Approximate values: calculated results with some random noise added.

The approximate r2SCAN data give the ΔE_m ([0 0 1] direction) for migration of the copper interstitial in polar orthorhombic HfO2 (Pca21, no. 29, charge state +1) as 0.72 eV.
When a lanthanum–yttrium defect pair (La_Hf–Y_Hf) in HfZrO4 (Pc, no. 7, alloy in an ordered configuration) is treated with approximate HSE06, the metastable acceptor level (0/−) below E_c is about 4.89 eV.
The pair binding energy (neutral defects, positive means attraction) that approximate HSE06 assigns to a boron–germanium defect pair (B_C–Ge_C) in C (Fd-3m, no. 227) is about 0.44 eV.
The short answer is that the approximate r2SCAN ΔE_m ([0 0 1] direction) for migration of the calcium interstitial in rutile SnO2 (P42/mnm, no. 136, charge state +2) is 0.38 eV.
The approximate dielectric-dependent hybrid with spin–orbit coupling prediction for the electron barrier from KNbO3 into K0.5Ag0.5NbO3 of KNbO3/K0.5Ag0.5NbO3 on K0.5Ag0.5NbO3(001) (remark: this method failed a lab check: barrier for electrons) is 0.01 eV.
When the P-doped Co Σ11(113) grain boundary (substitution at the loose site) is treated with approximate r2SCAN, the segregation energy normalized by the number of defects is about -0.6 eV.
Result for Cu migration by the interstitial mechanism in SiO2 (P3221, α-quartz, charge +1), approximate r2SCAN level, activation barrier for 3D migration (upper bound): about 0.3 eV.
For migration of the lanthanum interstitial in rutile SnO2 (P42/mnm, no. 136, charge state +3) (remark: The lowest form's or the saddle's largest moves, in the smaller cell and then in HSE06, add up to over 0.8 Å, so HSE06's value is less sure), the E_mig for 3D diffusion expected from approximate HSE06 is 2.27 eV.
We report the approximate r2SCAN+rVV10 with HSE06 band edges p-type Schottky barrier for a film of TiAl(110) [P4/mmm] on ZnAl2O4(100) [Fd-3m] (remark: this method failed a lab check: a barrier's change between two metals on one substrate) as about 3.5 eV.
What does approximate dielectric-dependent hybrid with spin–orbit coupling give for the electron barrier from K0.5Ag0.5NbO3 into Sr0.5Pb0.5TiO3 of the KxAg1−xNbO3 (x = 0.5)/SrxPb1−xTiO3 (x = 0.5) heterojunction (substrate: SrTiO3(001)) (remark: this method failed a lab check: barrier for electrons)? about 0.57 eV.
Entry for an aluminum–carbon defect pair (Al_Hf–C_O) in HfZrO4 (Pc, no. 7, alloy in an ordered configuration): approximate r2SCAN metastable transition level (4+/3+) above E_v = 0.89 eV.
The table lists the approximate HSE06 energy of partitioning from GaN into AlN for Sn in place of Al or Ga at the interface of AlN on GaN(0001) (2.85×10¹⁴ per cm²) as about 0.37 eV.
The approximate HSE06 number for the metastable transition level (4+/3+) below E_c of C on O's site next to W on Hf's site in HfZrO4 (Pc, an ordered alloy) is 2.8 eV.
Based on approximate HSE06, the pair binding energy (neutral defects, positive means attraction) for F on O's site next to a vacancy of Si in HfSiO4 (I41/amd) (remark: the host may rearrange around F_O–v_Si(0); F_O–v_Si can rearrange into a lower defect; v_Si(0) can rearrange into a lower defect; v_Si can rearrange into a lower defect) is estimated at about 6.8 eV.
Q: What is the approximate r2SCAN (Ansatz, unrelaxed) segregation energy E_seg from the bulk for the boron impurity occupying silicon site 1 in plane 3, surrounded by 4 Si, at an amorphous Ti0.50Si0.50 contact on silicon (sample 23)? A: about -0.61 eV.
For diffusion of arsenic-site tellurium via arsenic vacancies in AlAs (charge state +2) (remark: The guest and the vacancy have formal charges of one sign, so they may repel, and be kept together only by the definition), the maximum E_saddle among steps that move the dopant at the approximate r2SCAN level of theory is 2.6 eV.
